# Output of a DFT surrogate for real and hypothetical materials (not calculations)

[ML-r2SCAN with hybrid band edges] amorphous Ta0.9Pr0.1O2.4 on 4H-SiC (remark: a learned potential made the glass; this method failed a lab check; 4f levels left out): conduction band offset ΔEc (positive if lower in 4H-SiC) = 0.36 eV
[ML-r2SCAN with hybrid band edges] amorphous Tb2O3 on GaSb (remark: a learned potential made the glass; this method failed a lab check; 4f levels left out): conduction band offset ΔEc (positive if lower in GaSb) = 1.90 eV